These calculated values have been blurred a little, so none is exact

* polar orthorhombic HfO2, extra H atom between lattice sites immediately neighbouring Mg substituting for Hf: approximate HSE06 binding energy when E_F lies at mid-gap 1.29 eV